Estimates, from a fitted model

For each compound: ML-estimated forbidden gap [eV]; ML-estimated thermal conductivity [W/(m K)]; ML-estimated Debye temperature [kelvin]; ML-estimated formation enthalpy [eV/atom]
CdSe0.02S0.98: 2.39, 9, 216, -0.78
Mo0.02W0.98O3 (molybdenum tungsten oxide) (#129): 2.61, 7.8, 411, -2.18
GaP0.42Sb0.58: 1.25, 9, 325, -0.34
Cd0.51Co0.49GeN2: 2.11, 10, 490, -0.15
Na8Zn12SnAs12 (sodium zinc tin arsenide): 1.05, 1.6, 253, -0.43
Sc4Ti(SeO)4: 0.26, 2.1, 350, -2.73
Ba3V4In2O16 (barium vanadium indium oxide): 2.74, 2.0, 332, -2.65
Cs3Bi1.1Sb0.9Br9: 2.39, 0.24, 126, -1.32
Cu2Zn0.57Hg0.43GeS4: 1.68, 1.5, 303, -0.49
CsCrS2 (cesium chromium sulfide): 1.65, 1.6, 249, -1.15
Pb0.81Eu0.19Se (lead europium selenide): 0.55, 1.0, 172, -0.83
Pb0.8Ba0.2BrF: 4.08, 0.44, 162, -2.03
Ni2Fe1.98Co0.02Si4O13: 2.56, 5.8, 623, -2.42
Bi2InSSe3Cl: 1.25, 0.55, 182, -0.57
AgCd3GaS5 (silver cadmium gallium sulfide): 2.28, 1.3, 228, -0.69
Sc0.3Sm2.7GaFeS7: 1.37, 1.2, 287, -1.75
NaGa0.25In0.75Te2 (sodium gallium indium telluride): 1.44, 0.64, 157, -0.69
LiIn2Cu0.26Ag0.74Se4 (I-42d): 1.49, 1.4, 203, -0.71
Gd2CdGa2S7: 2.93, 1.1, 268, -1.49
Zn(ClO3)2: 6.94, 1.6, 272, -0.42
Ba2Sm0.02Gd0.98InSe5: 2.24, 0.74, 201, -1.83
Cd2TeBr6: 2.93, 0.60, 135, -0.77
Li0.1MgAg1.9O2: 2.27, 2.2, 300, -1.35
P0.08C1.92H3: 3.60, 3.3, 305, -0.06